Rough figures, taken from calculations and perturbed at random

Crystal	Symmetry	Case	Theory	Remark	Result
hafnium zirconate (HfZrO$_4$)	Pc	$\mathrm{La_{Zr}}$–$\mathrm{Al_{Zr}}$, ordered alloy	approximate DFT-HSE06	-	binding energy (> 0 is attractive) for $\mathrm{Al_{Zr}}$′ + $\mathrm{La_{Zr}}$′ → ($\mathrm{Al_{Zr}}$-$\mathrm{La_{Zr}}$)′′ 0.36 eV
4H-SiC	P63mc	Cl on C's site next to interstitial C	approximate DFT-HSE06	Cl_C–C_i(+1) has rearranged away from the named sites	binding energy (> 0 is attractive) for $\mathrm{Cl_{C}}^{•}$ + $\mathrm{C_{i}}^{×}$ → ($\mathrm{Cl_{C}}$-$\mathrm{C_{i}}$)$^{•}$ 4.46 eV
α-quartz germanium oxide	-	$\mathrm{Y_{Ge}}$–$\mathrm{N_{O}}$	approximate DFT-HSE06	N_O–Y_Ge can rearrange into a lower defect; the host may rearrange around N_O–Y_Ge(+1); the host may rearrange around N_O–Y_Ge(+2)	(+2/+1) level relative to the valence band maximum 1.34 eV
β-Ga2O3	C2/m	Zn on Ga's site next to a vacancy of Ga	approximate DFT-HSE06	Zn_Ga–v_Ga(-3) may not be converged; Zn_Ga–v_Ga(-4) may not be converged; Zn_Ga–v_Ga can rearrange into a lower defect	(-3/-4) level's depth below the conduction band minimum 1.98 eV
baddeleyite-type hafnium dioxide	-	$\mathrm{Si_{Hf}}$–$\mathrm{Sc_{Hf}}$	approximate DFT-HSE06	-	binding energy (> 0 is attractive) for $\mathrm{Sc_{Hf}}$′ + $\mathrm{Si_{Hf}}$′ → ($\mathrm{Sc_{Hf}}$-$\mathrm{Si_{Hf}}$)′′ 0.06 eV
indium gallium zinc oxide (InGaZnO$_4$)	P2/m	$\mathrm{Va_{In}}$–$\mathrm{Mg_{Zn}}$, ordered alloy	approximate DFT-HSE06	Mg_Zn–v_In(-2) can rearrange into a lower defect; Mg_Zn–v_In can rearrange into a lower defect	binding energy (> 0 is attractive) for $\mathrm{Mg_{Zn}}^{×}$ + $\mathrm{Va_{In}}$′′ → ($\mathrm{Mg_{Zn}}$-$\mathrm{Va_{In}}$)′′ 0.08 eV
ZrO2	P21/c	N migration by the vacancy mechanism, monoclinic, on O's site, paired with a vacancy of O, charge -1	approximate DFT-r2SCAN	-	ΔE$_m$ ([0 1 0] direction) 2.56 eV
zinc-blende InP	F-43m	Cd on In's site next to Si on In's site	approximate DFT-HSE06	-	binding energy (> 0 is attractive) for $\mathrm{Cd_{In}}$′ + $\mathrm{Si_{In}}^{•}$ → ($\mathrm{Cd_{In}}$-$\mathrm{Si_{In}}$)$^{×}$ -0.19 eV